Surrogate-model predictions

Formula; Space group; Case; Functional; Result
zinc blende gallium phosphide; F-43m, cubic; Y(Ga)–Be(Ga); surrogate DFT-HSE06; pair binding energy (energy cost of separating the pair) for n-type limit, EF = Ec 0.15 eV
o-hafnium oxide; Pca21, orthorhombic; W(Hf)–Lu(Hf); ML-DFT-HSE06; pair binding energy (energy cost of separating the pair) for (Lu(Hf)–W(Hf))′′′′′ formed from Lu(Hf)′ + W(Hf)′′′′ -0.38 eV
InGaZnO4; P2/m; La on In's site next to Si on Ga's site, an ordered alloy; estimated DFT-HSE06; pair binding energy (energy cost of separating the pair) for (La(In)–Si(Ga))^{•} formed from La(In)^{×} + Si(Ga)^{•} 0.14 eV
wurtzite aluminum nitride; -; Co(i)–Ga(Al); ML-predicted DFT-HSE06; pair binding energy (energy cost of separating the pair) for p-type limit, EF = Ev 0.02 eV
zinc blende indium phosphide; F-43m, cubic; O(P)–Ga(In); ML-predicted DFT-HSE06; pair binding energy (energy cost of separating the pair) for (Ga(In)–O(P))^{×} formed from Ga(In)^{×} + O(P)^{×} 0.12 eV
zinc blende gallium antimonide; -; Be(i)–Ba(Ga); ML-predicted DFT-HSE06; pair binding energy (energy cost of separating the pair) for (Ba(Ga)–Be(i))^{•} formed from Ba(Ga)′ + Be(i)^{••} 0.77 eV
monoclinic ZrO2; P21/c; F on O's site next to interstitial O; ML-estimated DFT-HSE06; pair binding energy (energy cost of separating the pair) for neutral defects 2.69 eV
zinc blende silicon carbide; -; Be(i)–P(Si); ML-estimated DFT-HSE06; pair binding energy (energy cost of separating the pair) for (P(Si)–Be(i))^{•••} formed from P(Si)^{•} + Be(i)^{••} -1.09 eV